According to ML-r²SCAN+rVV10 with HSE06 band edges, I-42d SiO2(100) on Imma Zn2SnO4(101) [spinel (111)] has a VBO (film − the substrate) of -1.87 eV.